Estimated by a model fitted to DFT

R-3m SrCN2(01-12) on F-43m InSb(100)
functional: surrogate r2SCAN+rVV10
work of separation per unit area: 0.44 J/m²

R-3m Pt3Te4(0001) with a Fm-3m Cu(110) overlayer
functional: surrogate r2SCAN+rVV10
work of separation per unit area: 1.54 J/m²

Cmcm VB(010) on Fm-3m YH2(111)
functional: surrogate r2SCAN+rVV10
work of separation per unit area: 2.67 J/m²

Cmcm CrB(010) on Pm-3m SrTl(111)
functional: surrogate r2SCAN+rVV10
work of separation per unit area: 2.23 J/m²

Fm-3m NaBr(100) with a Pm-3m Pd3Sn(111) overlayer
functional: surrogate r2SCAN+rVV10
remark: this method failed a lab check: work of separation
work of separation per unit area: 0.49 J/m²

Fm-3m PbTe(100) with a Pnnm Pd2B(110) overlayer
functional: surrogate r2SCAN+rVV10
remark: this method failed a lab check: work of separation
work of separation per unit area: 1.29 J/m²

F-43m TmNiSb(110) with a Cmc2_1 HfGeTe4(010) overlayer
functional: surrogate r2SCAN+rVV10
work of separation per unit area: 1.01 J/m²

I-42d AgAlTe2(101) with a Pm-3n V3Si(100) overlayer
functional: surrogate r2SCAN+rVV10
remark: this method failed a lab check: work of separation
work of separation per unit area: 2.08 J/m²

Pna2_1 CdP2(010) with a P2_1/m TaSe3(001) overlayer
functional: surrogate r2SCAN+rVV10
remark: this method failed a lab check: work of separation
work of separation per unit area: 0.62 J/m²

interface between Re(0001) and VN(001)
functional: surrogate r2SCAN+rVV10
remark: this method has passed no lab check, and failed one on pairs that react
interface separation energy: 2.64 J/m²

Fd-3m ZnFe2O4(100) with a P-6m2 WN(10-12) overlayer
functional: surrogate r2SCAN+rVV10
remark: this method failed a lab check: work of separation
work of separation per unit area: 3.54 J/m²

F-43m GaP(110) with a Fd-3m ZnAl2O4(110) overlayer
functional: surrogate r2SCAN+rVV10
work of separation per unit area: 1.21 J/m²

Ibam SiSe2(110) with a R32 Ni3S2(10-11) overlayer
functional: surrogate r2SCAN+rVV10
remark: this method failed a lab check: work of separation
work of separation per unit area: 0.57 J/m²

Pmn21 Ag3PSe4(010) on P41212 TeO2(110)
functional: surrogate r2SCAN+rVV10
work of separation per unit area: 0.46 J/m²

P4_2/mnm TiO2(100) with a P4_2/mnm CrO2(100) overlayer
functional: surrogate r2SCAN+rVV10
remark: this method failed a lab check: work of separation
work of separation per unit area: 2.52 J/m²

P6/mmm AlB2(0001) on P6322 Ni3N(10-11)
functional: surrogate r2SCAN+rVV10
work of separation per unit area: 4.6 J/m²